Properties predicted by machine learning for materials that may not exist (not first-principles results)

* C<sub>10</sub>H<sub>12</sub>Br<sub>2</sub>O<sub>2</sub> in #2: ML-HSE06 predicted energy gap 4.23 eV
* Ba<sub>3</sub>Cu<sub>2</sub>RuO<sub>9</sub> in #164: ML-HSE06 predicted energy gap 0.08 eV
* AgNiTe<sub>2</sub> in #166: ML-HSE06 predicted energy gap 0.00 eV
* K<sub>2</sub>HgSiTe<sub>4</sub> in #121: ML-HSE06 predicted energy gap 1.36 eV
* AlTiTaO<sub>6</sub> in #102: ML-HSE06 predicted energy gap 3.58 eV
* Zr6Ta2Ir5Ag3Sc6Ge2 in I-43m: ML-HSEsol predicted energy gap 0.00 eV
* Y<sub>4</sub>AlGaN<sub>6</sub> in #2: an ML model of an optimally tuned hybrid with spin-orbit coupling predicted energy gap 3.08 eV
* Sc<sub>5</sub>AsP<sub>4</sub> in #87: ML-HSE06 predicted energy gap 0.00 eV